Estimates for ideal, clean interfaces

Calculations on Im-3m Fe(110) on Ama2 Sr2SnS4(100) with ML-r2SCAN+rVV10 (remark: this method failed a lab check: work of separation) yield a separation work of 1.45 J m⁻².
With ML-r2SCAN+rVV10, we obtain for P3221 SiO2(01-11) on F-43m InAs(110) a separation work of 0.48 J m⁻².
With ML-r2SCAN+rVV10, we obtain for Im-3 IrP3(100) on Cmme Pb2OClF(010) a separation work of 0.47 J m⁻².
Calculations on YCu₅(101̄0) with a LaPd₃(111) overlayer with ML-r2SCAN+rVV10 yield a separation work of 2.61 J m⁻².
With ML-r2SCAN+rVV10, we obtain for P-6m2 GaSe(0001) on P-3m1 MgO2H2(0001) a separation work of 0.22 J m⁻².
Calculations on Ni(111) with a ScSb(100) overlayer with ML-r2SCAN+rVV10 yield a separation work of 2.72 J m⁻².
With ML-r2SCAN+rVV10, we obtain for Ti₂O₃(011̄2) with a Bi(011̄2) overlayer a separation work of 0.82 J m⁻².
Calculations on LaRu₂(110) with a Pd(110) overlayer with ML-r2SCAN+rVV10 yield a separation work of 4.48 J m⁻².
With ML-r2SCAN+rVV10, we obtain for InSe(0001) [P6₃/mmc] with a RbHoS₂(112̄0) overlayer a separation work of 0.26 J m⁻².
Calculations on P63/mmc TiSe(10-10) on I4/m Ti5Se4(100) with ML-r2SCAN+rVV10 yield a separation work of 1.08 J m⁻².
Calculations on Pm-3m NbRh3(110) on Cmcm Nb2B3(010) with ML-r2SCAN+rVV10 yield a separation work of 5.02 J m⁻².
Calculations on the ScN(001)–In(101) interface with ML-r2SCAN+rVV10 (remark: this method failed its lab check) yield an ideal work of separation (W_sep) of 0.86 J m⁻².
Calculations on Cd(0001) on HfN(001) (rock salt structure) with ML-r2SCAN+rVV10 (remark: this method has passed no lab check, and failed one on pairs that react) yield an ideal work of separation (W_sep) of 1.62 J m⁻².
Calculations on LaAsTe(001) with an Ag₂F(101̄0) overlayer with ML-r2SCAN+rVV10 (remark: this method failed a lab check: work of separation) yield a separation work of 1.75 J m⁻².
Calculations on SrHfO₃(001) with a LaMg(110) overlayer with ML-r2SCAN+rVV10 (remark: this method failed a lab check: work of separation) yield a separation work of 1.95 J m⁻².
Calculations on ScGe(111) with a ZrB₁₂(100) overlayer with ML-r2SCAN+rVV10 yield a separation work of 2.66 J m⁻².
Calculations on Rh(111) with a MgAu(110) overlayer with ML-r2SCAN+rVV10 yield a separation work of 3.13 J m⁻².
Calculations on MgH₂(100) with a BaF₂(110) overlayer with ML-r2SCAN+rVV10 yield a separation work of 0.74 J m⁻².
Calculations on Li₂S(110) with a Cu₆Sn₅(100) overlayer with ML-r2SCAN+rVV10 (remark: this method failed a lab check: work of separation) yield a separation work of 0.62 J m⁻².
Calculations on the HfSiO₄(100)–Cr(110) interface with ML-r2SCAN+rVV10 (remark: this method failed a lab check: a work of adhesion's change between two substrates) yield an ideal work of separation (W_sep) of 1.3 J m⁻².
With ML-r2SCAN+rVV10, we obtain for YSF(0001) with a MoC(101̄0) overlayer (remark: this method failed a lab check: work of separation) a separation work of 0.46 J m⁻².
With ML-r2SCAN+rVV10, we obtain for SrTiN₂(001) with a MnSb(101̄0) overlayer (remark: this method failed a lab check: work of separation) a separation work of 0.6 J m⁻².
Calculations on the TaN-terminated ε-TaN-structured TaN(112̄1)–AgMg(110) interface with ML-r2SCAN+rVV10 (remark: this method has passed no lab check, and failed one on pairs that react) yield an ideal work of separation (W_sep) of 2.16 J m⁻².
With ML-r2SCAN+rVV10, we obtain for Sr₃P₂O₈(011̄2) with a Cs₂ZrCl₆(110) overlayer a separation work of 0.37 J m⁻².